Compound & Space group & Method & G [GPa] \\
\hline
S8Cr3HfO16 & I422, No. 97 & ML-r2SCAN+U & 36.0 \\